Approximate values: calculated results with some random noise added.

Within approximate HSE06, the pair binding energy for N$_{O}^{4+}$ + Vac$_{O}^{2+}$ -> (N$_{O}$-Vac$_{O}$)$^{6+}$ (energy cost of separating the pair) for N on O's site next to a vacancy of O in hexagonal La2O3 (P-3m1) (remark: N_O–v_O(+6) has rearranged away from the named sites; N_O–v_O(+6) may not be converged; N_O(+4) may not be converged; a level of N_O–v_O may be missing) comes to -0.12 eV.
The approximate PBE0 value of the pair binding energy for La$_{Zr}^{0}$ + Sr$_{Zr}^{0}$ -> (La$_{Zr}$-Sr$_{Zr}$)$^{0}$ (energy cost of separating the pair) for a La–Sr defect pair (La$_{Zr}$–Sr$_{Zr}$) in monoclinic ZrO$_{2}$ (remark: the host may rearrange around La_Zr–Sr_Zr(0); the host may rearrange around Sr_Zr(0)) is about 0.80 eV.
[approximate HSE06] The pair binding energy for E$_{F}$ at midgap (energy cost of separating the pair) for a vacancy–H defect pair (Vac$_{As}$–H$_{i}$) in GaAs (remark: v_As–H_i can rearrange into a lower defect; v_As can rearrange into a lower defect) is 1.6 eV.
If you need the pair binding energy for E$_{F}$ at the VBM (energy cost of separating the pair) for a Mn–N defect pair (Mn$_{Ga}$–N$_{i}$) in GaN, approximate HSE06 gives -0.19 eV.
Method: approximate HSE06; property: pair binding energy for Be$_{Al}^{1-}$ + Zr$_{Al}^{1+}$ -> (Be$_{Al}$-Zr$_{Al}$)$^{0}$ (energy cost of separating the pair); structure: a Be–Zr defect pair (Be$_{Al}$–Zr$_{Al}$) in AlN; value: about 0.55 eV.
In this work, the pair binding energy for Al$_{Zr}^{1-}$ + Y$_{Zr}^{1-}$ -> (Al$_{Zr}$-Y$_{Zr}$)$^{2-}$ (energy cost of separating the pair) for an Al–Y defect pair (Al$_{Zr}$–Y$_{Zr}$) in m-ZrO$_{2}$ at the approximate HSE06 level is about 0.44 eV.
For S on N's site next to Zn on Ga's site in wurtzite GaN (P63mc), we find the approximate HSE06 pair binding energy for E$_{F}$ at midgap (energy cost of separating the pair) to be about 1.1 eV.
